Estimated by a model fitted to DFT

W2C(010)/ZrW2(111) interface; ML-estimated r2SCAN+rVV10; W_sep: 5.7 J/m2
P63/mmc Pt2B(10-10) on Fm-3m Co2MnSn(110); ML-estimated r2SCAN+rVV10; W_sep: 3.5 J/m2
Ho2O2Se(0001)/trigonal La2O3(0001) interface; ML-estimated r2SCAN+rVV10; W_sep: 2.2 J/m2
SnO2(110)/CdF2(111) interface; ML-estimated r2SCAN+rVV10; W_sep: 1.4 J/m2
Ni2In3(0001)/NbB2(10-11) interface; ML-estimated r2SCAN+rVV10; W_sep: 1.9 J/m2
Pnma Cs2S(100) on P21/m ZrS3(001); ML-estimated r2SCAN+rVV10; W_sep: 0.4 J/m2
HfSiO4(100)/Te(10-10) interface; ML-estimated r2SCAN+rVV10; W_sep: 0.3 J/m2
Ti3Al(20-21)/Na(111) interface; ML-estimated r2SCAN+rVV10; W_sep: 1.2 J/m2
TiSi2(001) [Cmcm]/RuGe(100) interface; ML-estimated r2SCAN+rVV10 (remark: this method failed a lab check: work of separation); W_sep: 3.2 J/m2
Nb2GaC(0001)/hexagonal MoTe2(0001) interface; ML-estimated r2SCAN+rVV10 (remark: this method failed a lab check: work of separation); W_sep: 1.9 J/m2
PtF4(100)/SrMnO3(111) interface; ML-estimated r2SCAN+rVV10; W_sep: 2.4 J/m2
Fm-3m GdSb(100) on P4/mmm NbRu(110); ML-estimated r2SCAN+rVV10; W_sep: 2.8 J/m2